Estimates, from a fitted model

Columns: ML-estimated heat conductivity [W/(m K)]; ML-estimated mean atomic volume [Å³]; ML-estimated Young's modulus [GPa]; ML-estimated Debye characteristic temperature [kelvin]; ML-estimated bulk modulus [GPa]
Ni₁₁Sb₈: 22.3 16.0 140 309 127
Na₃InSe₃ [R3m, no. 160]: 1.10 27 26 189 23.1
Nb₀.₉₈V₀.₀₂Se₂: 4.08 22 66 224 47.2
MgSnP₀.₃₈Sb₁.₆₂: 2.34 31 49 230 47.0
HgNiPt: 22.3 15.2 130 207 165
Sc₂Se₃ [Pnma, no. 62]: 2.39 24 80 293 57
NbMg₂Bi₂ [P3̄m1, no. 164]: 2.01 25 63 181 51
LaNbP₂O: 2.80 18.3 140 343 104
MnSb₂Hg₅O₁₁: 1.88 14.2 80 242 108
GeTe₃Rh [R3̄, no. 148]: 1.77 26 53 198 45.2
HfBr₄: 0.90 33 17 118 11.7
AgPd₂Cl₅: 1.04 22 23 161 28.7
Ti0.07Ta0.93C: 39.8 11.0 516 607 343
YCo₂P₂: 25.5 13.9 240 486 137
Sb₂O₂.₈Te₀.₂: 1.48 17.7 50 241 31.3
Ni2Sb2Sr: 21.7 21 71 233 62
Tl₂Se₃: 0.54 28 24 125 22.2
K₂MnCu₃P₃O₁₂F: 2.21 12.7 90 423 74
Cs₆Sn₂Se₇: 0.61 41 17 122 14.1
Nb2PdSe6: 5.5 21 54 204 46.6
Ho₃Fe₅O₁₂: 5.4 11.8 190 504 163
Na₂MnAg₁₈Te₁₂: 0.284 25 33 140 46.2
EuMn₀.₉₇Fe₀.₀₃SeO: 2.22 20 74 244 60
Se8O23: 3.78 15.4 27 221 16.3
MgHo₁.₈Tl₀.₂Se₄: 1.56 27 59 216 58
GaSbSI₂: 0.68 34 24 149 20.5
Nb₄GeTe₄: 1.21 25 80 228 56
Na₂O₃: 3.00 12.9 49 402 36.0
Nd₃ZrBiW₃O₁₇: 1.34 13.5 130 347 123
La₃TaSi₂O₁₁: 1.99 13.6 150 429 122
GeSi₂As₃: 10.2 22 62 277 37.0
In₂NiSe₄ [Fd3̄m, no. 227]: 1.76 24 45 185 41.1